Formula; Symmetry; Theory; Remark; Result
rhombohedral Al2TeW3S9O6; R-3m, rhombohedral; ML-r2SCAN shifted to the HSE06 gap; -; efficiency of an ideal solar cell 0.5 μm thick by direct absorption 12.1 %
TaSn2 on AlN(10-10); -; ML-r2SCAN with HSE06 band edges; this method failed a lab check; hole barrier 3.19 eV